All values below are estimates from a machine-learned model of what the named method would give, not calculations or measurements. Some random noise has been added.

The estimated HSE06 hybrid DFT prediction for the binding energy (positive if they attract) (between neutral defects) of the Al-Cl pair (Al_i–Cl_i) in zinc-blende SZn (#216) is 4.4 eV.
Density functional theory with estimated r2SCAN+rVV10 puts the relaxed work of separation (cost per unit area of detaching the film, with the impurity on the more favourable face) for Al(111) on B-terminated aluminium diboride-type TaB2(0001) with Mg at 1/3 monolayer coverage where the two meet (remark: this method has passed no lab check, and failed one on pairs that react) at about 2.09 J/m2.
In the estimated HSE06 hybrid DFT description of the vacancy–boron complex (V_In–B_i) in ZB InP, the binding energy (neutral pair from neutral constituents, > 0 is attractive) is 4.5 eV.
Estimated r2SCAN meta-GGA | the Cu interstitial at an interface site in the LaSn3/Si(110) stack (remark: an idealized interface) | interfacial segregation energy | about -2.3 eV
Result for the (Te_N + Ag_i) complex in GaN, estimated HSE06 hybrid DFT level, E_b (positive if bound) for neutral defects: -0.2 eV.
The value we adopt for the estimated r2SCAN meta-GGA segregation energy (negative when the best interface site is more stable than a site inside the semiconductor) of the Hf_i defect at the interface of Ge(100) with an overlayer of Pt (remark: an idealized interface) is -3.5 eV.
The E_bind for neutral defects (positive means attraction) obtained with estimated HSE06 hybrid DFT for the P_As–Pt_i pair in gallium monoarsenide (GaAs) is 0.2 eV.
The binding energy (positive if they attract) (between neutral defects) that estimated HSE06 hybrid DFT assigns to Zr substituting for Ga paired with the Cr interstitial in gallium(III) antimonide-I is 1.56 eV.
System: an interface holding S at an areal density of 4.7 nm^-2 between Co(0001) and In2O3(01-12) (corundum type) (remark: not checked against measurements); functional: estimated r2SCAN meta-GGA; relaxed separation energy per unit area: 0.7 J/m2.
Method: estimated r2SCAN meta-GGA; property: film-substrate work of separation (including relaxation, with the impurity remaining on the surface where it is more stable); structure: Rh(111) on Ga2O3(010) (β-gallia type) with H at a coverage of 0.57 ML between them (remark: not checked against measurements); value: about 1.1 J/m2.
When the Cu(111)/fluorite-type SrF2(110) stack with 2/3 ML of Cl between the layers (remark: not checked against measurements) is treated with estimated r2SCAN meta-GGA, the relaxed adhesion energy (work per area to split the interface, minimized over which surface keeps the impurity) is 0.2 J/m2.
What does estimated HSE06 hybrid DFT give for the binding energy (positive if they attract) (between neutral defects) of C in an interstitial position next to a Ba dopant on a Ge site in zinc-blende SiGe (alloy with ordered site occupancy)? 2.1 eV.
The value we adopt for the estimated r2SCAN meta-GGA interfacial segregation energy (energy at the preferred interface site, taking the semiconductor interior as zero) of Ta at an interstitial site sitting between the Ni3Sb film and the Si(100) surface (remark: an idealized interface) is -2.16 eV.
Density functional theory with estimated r2SCAN meta-GGA puts the segregation energy (best interface site versus semiconductor bulk, negative values favour pile-up) for Na at an interstitial site at the Ge(111) face beneath a layer of ZrSi2 (remark: an idealized interface) at -1.5 eV.
Estimated HSE06 hybrid DFT predicts the interstitial detachment energy (cost of moving the added interstitial far from the cluster, all species neutral) for the Au_i defect held at a vacancy with four C on neighbouring lattice sites in silicon to be 3.98 eV.
